None of the values below was calculated or measured; each is a machine-learned estimate of what the named method would yield. Some random noise has been added.

With ML-estimated r2SCAN+rVV10, the relaxed work of separation (impurity left on the energetically preferred surface) for CuAu(101) bonded to LiF(001) (rock salt structure) with Cr at a coverage of 0.25 ML in between (remark: this method failed a lab check: a work of adhesion's change between two substrates) is 0.6 J/m2.
The ML-estimated r2SCAN+rVV10 functional places the impurity-modified work of separation for the Al(111)-on-SnO₂(110) (rutile structure) interface carrying 12.8 N atoms per square nanometre (remark: this method failed a lab check: a work of adhesion's change between two substrates) at 2.9 J/m2.
System: the In(101)/YF₃(111) (β-YF3 structure) junction incorporating 7.6e14 Cl atoms per square centimetre (remark: not checked against measurements); functional: ML-estimated DFT-r2SCAN; relaxed work of separation (impurity left on the energetically preferred surface): 0.37 J/m2.
Going by ML-estimated DFT-r2SCAN, the relaxed film-substrate work of separation for an interface holding S at a dose of 6.2e14 cm^-2 between W(110) and WSi₂(101) (molybdenum disilicide structure) (remark: not checked against measurements) should be 0.9 J/m2.
The short answer is that the ML-estimated DFT-r2SCAN impurity-modified work of separation for YF₃(001) (β-YF3 structure) coated with Ag(111), with Cl at 11.5 atoms per nm² at the boundary (remark: not checked against measurements) is 0.27 J/m2.
According to ML-estimated DFT-r2SCAN, the relaxed separation energy per unit area for Pd(001) deposited over O at a coverage of 0.86 ML on YTaO₄(010) (M′-fergusonite structure) (remark: not checked against measurements) equals 0.3 J/m2.
Using ML-estimated r2SCAN+rVV10, we find that the relaxed adhesion energy (work per area to split the interface, minimized over which surface keeps the impurity) for the interface between La(111) and VB(101) (CrB structure) containing 3.9 Cl atoms per square nanometre (remark: this method has passed no lab check, and failed one on pairs that react) is about 2.20 J/m2.
